Properties predicted by machine learning for materials that may not exist:

| crystal | space group | theory | remark | result |
|---|---|---|---|---|
| tetragonal Y$_{2}$BiO$_{2}$(103) grown on perovskite Ti$_{3}$AlC(100) | - | ML-r2SCAN+rVV10 | this method failed a lab check | work of separation 2.03 J/m^2 |
| triclinic BaGa$_{2}$GeSe$_{6}$ | P1 | ML-r2SCANh | - | static dielectric constant κ 13.6 |